Calculated results with some random noise added

Q: What does approximate HSE06 give for the nearest-neighbour pair of N at a site normally held by O and the Sr-on-Hf substitution in o-HfO2 in Pca21 (remark: the host may rearrange around N_O–Sr_Hf(+3))?
A: The fixed-charge binding energy for N_O(+3) + Sr_Hf(0) → N_O–Sr_Hf(+3) is 1.89 eV.